Surrogate-model predictions

Calculations on SrNbO<sub>3</sub>(100)/BiInO<sub>3</sub>(100) with ML-estimated r2SCAN+rVV10 (remark: this method failed a lab check: work of separation) yield a work of interfacial separation of 3 J/m².
With ML-estimated r2SCAN+rVV10, we obtain for PtCoO<sub>2</sub>(0001)/Dy(0001) a work of interfacial separation of 6.07 J/m².
With ML-estimated r2SCAN+rVV10, we obtain for BaSe<sub>3</sub>(100)/Cs<sub>2</sub>O(0001) a work of interfacial separation of 0.45 J/m².
Calculations on TiAl(101)/RbDyS<sub>2</sub>(10-14) with ML-estimated r2SCAN+rVV10 (remark: this method failed a lab check: work of separation) yield a work of interfacial separation of 1.37 J/m².
With ML-estimated r2SCAN+rVV10, we obtain for a film of Cd(0001) on Si-terminated A15-type Mo<sub>3</sub>Si(110) (remark: this method has passed no lab check, and failed one on pairs that react) a work of separation (WoS) of 1.44 J/m².
Calculations on CoB(110)/MgCl<sub>2</sub>(0001) with ML-estimated r2SCAN+rVV10 (remark: this method failed a lab check: work of separation) yield a work of interfacial separation of 0.32 J/m².
With ML-estimated r2SCAN+rVV10, we obtain for a film of Mg(0001) on fluorite-type BaF<sub>2</sub>(111) (remark: this method failed a lab check: a work of adhesion's change between two substrates) a work of separation (WoS) of 0.38 J/m².
With ML-estimated r2SCAN+rVV10, we obtain for Im-3m Nb(110) on Fd-3m LuRh2(110) a work of interfacial separation of 4.52 J/m².